Formula, Symmetry, Case, Theory, Remark, Result
tetragonal Ba7 S24 Sr1 Ti8, #107, "Ba_Sr + Sr_Ba antisite pair, charge: 0", ML-r2SCAN meta-GGA, -, ΔE for site exchange of a nearby atom pair -0.10 eV
cubic Au3 Se4 Ta1, #215, T = 300 K, ML-r2SCAN meta-GGA, -, lattice thermal conductivity κ_pure of isotopically pure material 1.31 W/(m K)
Lu2CuInO6, P21/c, -, ML-r2SCAN+U, -, formation enthalpy -2.58 eV per atom
Pd(001) on Ta-terminated TaN(10−12) (tungsten carbide structure), -, -, ML-r2SCAN+rVV10, this method failed a lab check, reversible work per unit area to separate the interface into two free surfaces 4.99 J/m^2
orthorhombic Cd1 O4 Se1, #63, -, ML-r2SCAN meta-GGA, without LO-TO splitting, highest Γ-point phonon frequency 938 cm^-1
Bi3Ta12SbO36, Cm, -, ML-r2SCAN0, -, static dielectric constant κ 49.0
Sr3La3Zn4Pt4, R-3, -, ML-r2SCAN meta-GGA, -, predicted VBM–CBM gap 0.00 eV
Ag2SnGeS4, Pmn21, Rh on Sn's site, ML-DD-RSH-CAM, further charges may be stable, (1+/0) donor level above the valence band 0.69 eV